{"compound": "Sr2Ni3CuP4", "space_group": "P-4m2", "method": "ML-r²SCAN", "remark": "probably metallic, and in good metals electrons carry most of the heat", "minimum lattice thermal conductivity [W/(m K)]": 1.10}
{"compound": "AgMgInF6", "space_group": "P-31c", "method": "ML-r²SCAN", "minimum lattice thermal conductivity [W/(m K)]": 0.724}
{"compound": "Ti2AgSn", "space_group": "P4/mmm", "method": "ML-r²SCAN", "remark": "probably metallic, and in good metals electrons carry most of the heat", "minimum lattice thermal conductivity [W/(m K)]": 0.87}
{"compound": "Mg3Cd2Ni5Br20", "space_group": "I4_1md", "method": "ML-r2SCAN+U", "minimum lattice thermal conductivity [W/(m K)]": 0.405}
{"compound": "La3In3HfSe8", "space_group": "R-3m", "method": "ML-r2SCAN+rVV10", "minimum lattice thermal conductivity [W/(m K)]": 0.410}
{"compound": "CuV6W", "space_group": "Amm2", "method": "ML-r²SCAN", "remark": "probably metallic, and in good metals electrons carry most of the heat", "minimum lattice thermal conductivity [W/(m K)]": 1.05}
{"compound": "Pt4Au5Ge", "space_group": "P-1", "method": "ML-r²SCAN", "remark": "probably metallic, and in good metals electrons carry most of the heat", "minimum lattice thermal conductivity [W/(m K)]": 0.500}
{"compound": "Ba7Mg8Ag4Pb14Se3", "space_group": "C2", "method": "ML-r²SCAN", "remark": "probably metallic, and in good metals electrons carry most of the heat", "minimum lattice thermal conductivity [W/(m K)]": 0.369}
{"compound": "TlAgMn2O6", "space_group": "C2/c", "method": "ML-r²SCAN", "minimum lattice thermal conductivity [W/(m K)]": 0.799}
{"compound": "LaSc2Ga4", "space_group": "Immm", "method": "ML-r²SCAN", "remark": "probably metallic, and in good metals electrons carry most of the heat", "minimum lattice thermal conductivity [W/(m K)]": 0.784}
{"compound": "Pd5GaSe", "space_group": "P4/mmm", "method": "ML-r²SCAN", "remark": "probably metallic, and in good metals electrons carry most of the heat", "minimum lattice thermal conductivity [W/(m K)]": 0.745}
{"compound": "Si6BP2Pd3C6", "space_group": "P4", "method": "ML-r²SCAN", "remark": "probably metallic, and in good metals electrons carry most of the heat", "minimum lattice thermal conductivity [W/(m K)]": 1.79}
{"compound": "V8C3N", "space_group": "R-3m", "method": "ML-r²SCAN", "remark": "probably metallic, and in good metals electrons carry most of the heat", "minimum lattice thermal conductivity [W/(m K)]": 2.08}
{"compound": "Y3Se2Sn", "space_group": "P-3m1", "method": "ML-r²SCAN", "remark": "probably metallic, and in good metals electrons carry most of the heat", "minimum lattice thermal conductivity [W/(m K)]": 0.630}
{"compound": "Y3(RhO3)Se3", "space_group": "P-1", "method": "ML-r²SCAN", "minimum lattice thermal conductivity [W/(m K)]": 0.85}
{"compound": "Fe10Se5S9O6", "space_group": "R-3m", "method": "ML-r²SCAN", "remark": "probably metallic, and in good metals electrons carry most of the heat", "minimum lattice thermal conductivity [W/(m K)]": 0.85}